Surrogate-model predictions

formula, symmetry, system, theory, remark, result
c-In2O3, -, Vac_In-Zn_In pair, ML-predicted HSE06, shallow levels aren't counted, (−/4−) CTL above the VBM 2.58 eV
zinc-blende GaSb, F-43m, Cd on Ga's site next to a vacancy of Sb, ML-predicted HSE06, shallow levels aren't counted, (0/2−) CTL above the VBM 0.57 eV
monoclinic HfO2, P21/c, As on Hf's site next to Sc on Hf's site, estimated HSE06, shallow levels aren't counted, (0/2−) CTL above the VBM 3.47 eV
C, "Fd-3m, #227", Si_C-Pd_C pair, ML-predicted HSE06, shallow levels aren't counted, (−/2−) CTL above the VBM 4.23 eV
α-quartz GeO2, "P3121, #152", Zn_Ge-N_O pair, ML-HSE06, shallow levels aren't counted, (0/−) CTL above the VBM 2.94 eV
wurtzite GaN, P63mc, Zr on Ga's site next to interstitial Fe, ML-predicted HSE06, shallow levels aren't counted, (2+/+) CTL above the VBM 2.03 eV
alpha-Al2O3, -, K_i-Sn_Al pair, surrogate HSE06, shallow levels aren't counted, (2+/0) CTL above the VBM 5.24 eV
AlN, -, P_N-O_N pair, ML-HSE06, shallow levels aren't counted, (3+/2+) CTL above the VBM 0.1 eV
ZnGaInO4, "P2/m, #10", "Zr_Ga-Ag_Ga pair, compositionally ordered alloy", ML-predicted HSE06, shallow levels aren't counted, (0/−) CTL above the VBM 1.12 eV
Si, -, C interstitial defect paired with vanadium at a substitutional site, ML-predicted HSE06, shallow levels aren't counted, (+/0) CTL above the VBM 0.29 eV
MgO, -, S_O-B_Mg pair, ML-predicted HSE06, shallow levels aren't counted, (3+/+) CTL above the VBM 0.59 eV
antiferrodistortive TiSrO3, -, Zn_Ti-W_Sr pair, ML-estimated HSE06, shallow levels aren't counted, (2+/+) CTL above the VBM 1.96 eV
InP, -, Na_i-Cr_i pair, ML-estimated HSE06, shallow levels aren't counted, (3+/2+) CTL above the VBM 0.13 eV
2H-MoS2, P63/mmc, Hf on Mo's site next to a vacancy of Mo, ML-estimated HSE06, shallow levels aren't counted, (−/2−) CTL above the VBM 0.58 eV
ordered Hf0.5Zr0.5O2, "Pc, #7", "O_i-Vac_Zr pair, compositionally ordered alloy", ML-HSE06, shallow levels aren't counted, (0/2−) CTL above the VBM 1.8 eV
3C-SiC, "F-43m, #216", Na_i-Ti_C pair, ML-HSE06, shallow levels aren't counted, (3+/2+) CTL above the VBM 0.11 eV
cuprite (Cu2O), -, F_O-Cl_O pair, surrogate HSE06, shallow levels aren't counted, (2+/0) CTL above the VBM 0.5 eV
β-Ga2O3, -, vanadium interstitial defect paired with a Ge-on-Ga substitution, estimated HSE06, shallow levels aren't counted, (3+/2+) CTL above the VBM 2.78 eV
β-Si3N4, P63/m, Ti on Si's site next to Zr on Si's site, ML-HSE06, shallow levels aren't counted, (2−/3−) CTL above the VBM 5.52 eV
α-quartz SiO2, P3221, Cu on Si's site next to Zn on Si's site, surrogate HSE06, shallow levels aren't counted, (2−/3−) CTL above the VBM 4.07 eV
bromellite (BeO), -, F_O-Cd_Be pair, ML-predicted HSE06, shallow levels aren't counted, (2+/+) CTL above the VBM 0.36 eV
cubic Sc2O3, -, F_i-Re_Sc pair, surrogate HSE06, shallow levels aren't counted, (3+/2+) CTL above the VBM 0.24 eV
hexagonal La2O3, "P-3m1, #164", N_O-Lu_La pair, ML-predicted HSE06, shallow levels aren't counted, (5+/4+) CTL above the VBM 1.24 eV
wurtzite ZnO, P63mc, interstitial Cl next to interstitial F, surrogate HSE06, shallow levels aren't counted, (+/0) CTL above the VBM 0.23 eV
monoclinic ZrO2, P21/c, Ba on Zr's site next to C on O's site, estimated HSE06, shallow levels aren't counted, (4+/2+) CTL above the VBM 2.75 eV
zinc-blende BN, -, Mn_i-C_N pair, estimated HSE06, shallow levels aren't counted, (2+/+) CTL above the VBM 1.51 eV
rhombohedral LaAlO3, R-3c, Ta on La's site next to a vacancy of O, ML-estimated HSE06, shallow levels aren't counted, (−/2−) CTL above the VBM 5.12 eV
rutile (TiO2), -, C_Ti-Al_Ti pair, ML-predicted HSE06, shallow levels aren't counted, (2+/+) CTL above the VBM 0.42 eV
Ge, -, Re_Ge-B_Ge pair, ML-estimated HSE06, shallow levels aren't counted, (2+/+) CTL above the VBM 0.31 eV
2H-WS2, "P63/mmc, #194", Vac_W-Ti_W pair, surrogate HSE06, shallow levels aren't counted, (−/2−) CTL above the VBM 0.67 eV